Surrogate-model predictions for possibly hypothetical materials (not simulated directly)

Ca2CuO2ICl in I4mm by ML-r²SCAN+rVV10 => m$_{h}$* (ab plane) 0.3 m_e
CaGe(RhO3)2 in R-3 by ML-r2SCAN => m$_{h}$* (ab plane) 4 m_e
tetragonal Ba$_{2}$ZnUO$_{6}$ in I4/mmm, tetragonal by ML-r2SCAN => m$_{h}$* (ab plane) 1.6 m_e
hexagonal DyPbO$_{2}$N in P6$_{3}$cm, hexagonal by ML-r2SCAN => m$_{h}$* (ab plane) 2.8 m_e
tetragonal Ba$_{2}$RaSn$_{2}$O$_{7}$ in I4/mmm, tetragonal by ML-r2SCAN => m$_{h}$* (ab plane) 2.6 m_e
tetragonal DyHfNbO$_{6}$ in P4$_{2}$nm, tetragonal by ML-r²SCAN+U => m$_{h}$* (ab plane) 1.9 m_e
rhombohedral NaNO$_{3}$ in R3m, rhombohedral by ML-r2SCAN => m$_{h}$* (ab plane) 3 m_e
tetragonal Ba$_{2}$Sr$_{2}$BiPO in I4mm, tetragonal by ML-r²SCAN+rVV10 => m$_{h}$* (ab plane) 0.22 m_e
tetragonal NaAlS$_{4}$ in P4/nbm, tetragonal by ML-r²SCAN+rVV10 => m$_{h}$* (ab plane) 0.6 m_e
trigonal Rb$_{3}$AgCr$_{2}$O$_{8}$ in P-3m1, trigonal by ML-r2SCAN => m$_{h}$* (ab plane) 12 m_e
trigonal GaAgSeO$_{4}$ in P31c, trigonal by ML-r2SCAN => m$_{h}$* (ab plane) 6 m_e
rhombohedral TlCr(CO$_{3}$)$_{2}$ in R-3, rhombohedral by ML-r2SCAN => m$_{h}$* (ab plane) 4 m_e